Neural-network predictions for real and hypothetical materials (not calculations):

C14H17BrN2 (P21) | ML-r2SCAN+rVV10 | estimated least direct gap with spin-orbit coupling 3.74 eV
Cs$_2$K$_3$NaI$_6$ (C2/m) | ML-r2SCAN+rVV10 | estimated least direct gap with spin-orbit coupling 4.14 eV
CsTl$_2$Al$_3$F$_{12}$ (C2) | ML-r²SCAN | estimated least direct gap with spin-orbit coupling 5.61 eV
Rb2NaInCl6 (I4/m) | ML-HSE | estimated least direct gap with spin-orbit coupling 4.88 eV